# A fitted model's guesses for materials that may not exist

ordered Ag2In0.5Ga0.5 (C2/m, No. 12) / ML-r2SCAN meta-GGA / plasma frequency: 7.27 eV
AlSi3C3N (Pm, No. 6), at 300 K / ML-r2SCAN meta-GGA / isotopically pure lattice thermal conductivity: 258 W/(m K)
Ca3Sr3As2P4 (P-62m, No. 189), V_Ca migration, ion charge: 2, path: the easiest / ML-r2SCAN+rVV10 on a learned potential's paths / migration barrier: 1.23 eV
NiPt3 (Pm-3m, No. 221) / ML-BEEF-vdW / estimated band gap: 0.00 eV
AlGaN2(000-1) covered by FeAl / ML-r2SCAN meta-GGA / interface energy: 0.87 J/m²
P63/mmc MoS2(0001) with a P63/mmc Ti2AlN(0001) overlayer / ML-r2SCAN+rVV10 (remark: this method failed a lab check) / work of separation: 2.45 J/m²
Zr4VC3As2 (P-3m1, No. 164), (0001) facet / ML-DFT (PBEsol) / surface energy: 1.81 J/m2
Sr4Cu2SMoO12 (P4/m, No. 83), at 300 K / ML-r2SCAN meta-GGA / isotopically pure lattice thermal conductivity: 1.79 W/(m K)
KTaO3/SrSnO3 heterojunction, (001) orientation, at the in-plane lattice constant of YInO3 / an ML model of a dielectric-dependent hybrid with spin–orbit coupling (remark: this method failed a lab check) / hole barrier from the first layer into the second: 0.48 eV
amorphous B48Al24Ga23Ti5 oxide / ML-r2SCAN meta-GGA (remark: a learned potential made the glass) / static dielectric constant: 6.58
NdAlO3 (Pnma, No. 62), (100) facet / ML-r2SCAN meta-GGA / surface energy: 1.68 J/m2
crystalline WZrN2 on top of amorphous Al2O3, with 4.5 O/nm² at the interface / ML-r2SCAN meta-GGA (remark: a learned potential made the glass; this method failed a lab check) / effective work function: 4.70 eV
Fe3Ga (P4/nmm, No. 129), (210) facet / ML-r2SCAN meta-GGA / work function: 4.31 eV
Au(001)/Bi2O3(010) stack / ML-r2SCAN+rVV10 with HSE06 band edges / electron barrier: 1.68 eV
ErCoGe2 (Cmcm) / ML-r2SCAN meta-GGA / phonon-limited resistivity at 300 K: 24.7 μΩ cm
Hf9Mo5Os6 (Pna21, No. 33) / ML-HSE06 hybrid DFT / estimated band gap: 0.00 eV
Rb3BaLi3Nb2Cl16 (P21/m, No. 11) / ML-r2SCAN+rVV10 and PBEsol+U / static dielectric constant: 7.8
Ti (P63/mmc, No. 194), dilute-limit As incorporation / ML-r2SCAN meta-GGA / heat of solution from its element: -1.67 eV
SrSn2As2 (P-3m1, No. 164) / ML-r2SCAN+rVV10 / bulk modulus: 44.0 GPa
ordered Ba0.2Ca0.8Se (C2/m, No. 12), at 300 K / ML-r2SCAN+rVV10 / isotopically pure lattice thermal conductivity: 4.8 W/(m K)
melt-quenched amorphous Te0.92Al0.08OxNy (N/(N+O) = 0.05) / ML-r2SCAN+rVV10 (remark: a learned potential made the glass) / Young's modulus: 45.2 GPa
Li2MgSi (P-43m), Fe on Mg's site / ML-r2SCAN with HSE06 band edges (remark: further charges may be stable) / transition level above valence band (0/-1): 0.33 eV
CaY6Ru4Au2 (R-3m, No. 166) / ML-r2SCAN meta-GGA / shear modulus: 37.2 GPa
TiSn15 (Cmmm, No. 65), Sn_Ti + Ti_Sn antisite pair, charge: 0 / ML-r2SCAN meta-GGA / energy to exchange two nearby atoms: 1.39 eV